| compound | symmetry | theory | spin-orbit-induced spin splitting in the conduction band [meV] |
|---|---|---|---|
| O$_{12}$H$_{10}$CuIN$_{4}$ | P$\bar{1}$, triclinic | ML-r2SCAN + SOC | 0.0 |